Surrogate-model predictions

Calculations on I4/mcm Ir3Si(001) on P21/m HfSe3(001) with ML-r2SCAN+rVV10 (remark: this method failed a lab check: work of separation) yield a work of separation of 1.6 J m⁻².
With ML-r2SCAN+rVV10, we obtain for a film of Pd(100) on NiMnSb(110) a work of separation of 3.6 J m⁻².